Estimates, from a fitted model

Columns: ML-estimated atomic volume [Å³]; ML-estimated bulk modulus [GPa]; ML-estimated melting point T_m [K]
Ca<sub>2</sub>K<sub>8</sub>IrO<sub>8</sub> is 19.1 43.9 1174
Tb<sub>0.7</sub>Al<sub>0.3</sub>Se is 24 65 1751
Pm-3m SrCoN<sub>3</sub> is 15.0 73 1145
K<sub>6</sub>HgTe<sub>2</sub>Br<sub>16</sub> is 34 13.9 729
KBH<sub>9</sub>C<sub>2</sub>O is 9.8 12.8 495
CoZr<sub>2</sub>Nb<sub>3</sub>O<sub>12</sub> is 11.9 168 1863
Gd<sub>5</sub>Al<sub>3</sub> is 26 54 1421
Sr<sub>3</sub>Sc<sub>2</sub>F<sub>12</sub> is 13.4 69 1263